# Values estimated by a neural network (not calculations)

- BaGeO3 [No. 63], nitrogen substituting for oxygen (NO), in the growth regime where the defect forms most readily: ML-r2SCAN with HSE06 band edges (remark: further charges may be stable) formation energy with Fermi level in mid gap 2.61 eV
- MgHg2Se3 [No. 44], lithium substituting for magnesium (LiMg), in the growth regime where the defect forms most readily: ML-r2SCAN+rVV10 with HSE06 band edges (remark: further charges may be stable) formation energy with Fermi level in mid gap 0.34 eV
- Ca3Al2N4 [No. 58], nitrogen-site vacancy (VN), in the growth regime where the defect forms most readily: ML-r2SCAN with HSE06 band edges (remark: further charges may be stable) formation energy with Fermi level in mid gap 0.87 eV
- CuCdAlTe3 [No. 8], lithium substituting for cadmium (LiCd), in the growth regime where the defect forms most readily: ML-r2SCAN+rVV10 with HSE06 band edges (remark: further charges may be stable) formation energy with Fermi level in mid gap -0.23 eV